Compound  Space group  Functional  Phonon-limited resistivity at 300 K [μΩ cm]
orthorhombic PtGe  Pnma  ML-DFT-r2SCAN  22.3
Nb3Te2  I4/mmm  ML-DFT-PBEsol  29.8
La3TlN  Pm-3m  ML-PBEsol with spin–orbit coupling  42.5
tetragonal Au$_{2}$Pt$_{3}$  I4/mmm  ML-DFT-r2SCAN  9.2
monoclinic Th$_{5}$O$_{2}$  C2/c  ML-DFT-r2SCAN  101
Lu7Al8Ni20AgIr14  Ima2  ML-DFT-r2SCAN  53
Ca3Pd4Ge4  Immm  ML-DFT-r2SCAN  35.5
Zr2Mn3Ni  R-3m  ML-DFT-r2SCAN  42.2
orthorhombic Y$_{4}$Lu$_{3}$CoSb$_{8}$  Cmcm  ML-DFT-r2SCAN  37.1
trigonal Zr$_{3}$C$_{2}$N  P-3m1  ML-PBEsol with spin–orbit coupling  11.4
orthorhombic Ba$_{2}$LiMg$_{5}$ZnPd$_{4}$  Cmcm  ML-DFT-r2SCAN  30.3
tetragonal HfGeO  P4/nmm  ML-PBEsol with spin–orbit coupling  21.8